Learned estimates of DFT results for materials that may not exist

With ML-r²SCAN+rVV10, we obtain for Fr<sub>2</sub>PdRh<sub>2</sub>S<sub>4</sub> in Fmmm a mean electron mass of 1.94 m_e.
With ML-r²SCAN+rVV10, we obtain for Se<sub>3</sub>Sr<sub>2</sub> in I4<sub>1</sub>md a mean electron mass of 0.41 m_e.
Calculations on Mg2As2O7 in C2 with ML-r2SCAN yield a mean electron mass of 0.44 m_e.
With ML-r²SCAN+rVV10, we obtain for H<sub>2</sub>MgMo<sub>2</sub>N<sub>4</sub> in P-3m1 a mean electron mass of 0.68 m_e.
Calculations on BaGdAgSe3 in Pm with ML-r²SCAN+rVV10 yield a mean electron mass of 0.68 m_e.
Calculations on C<sub>16</sub>H<sub>18</sub>BrNO<sub>4</sub> in P2<sub>1</sub> with ML-r²SCAN+rVV10 yield a mean electron mass of 8.9 m_e.
With ML-r²SCAN+rVV10, we obtain for Sr2Sn2As3P in C2 a mean electron mass of 0.224 m_e.
Calculations on F<sub>6</sub>HfNa<sub>2</sub> in P4<sub>2</sub>/mnm with ML-r2SCAN yield a mean electron mass of 0.71 m_e.
Calculations on F<sub>5</sub>H<sub>4</sub>Na in I4<sub>1</sub>/a with ML-r2SCAN yield a mean electron mass of 0.62 m_e.
With ML-r²SCAN+U, we obtain for CsIr(SeO4)2 in R-3 a mean electron mass of 0.76 m_e.
With ML-r2SCAN, we obtain for Ca<sub>2</sub>F<sub>9</sub>Na<sub>3</sub>Pd in C2/m a mean electron mass of 23.1 m_e.
Calculations on CrNa<sub>4</sub>O<sub>5</sub> in P-1 with ML-r2SCAN yield a mean electron mass of 22.7 m_e.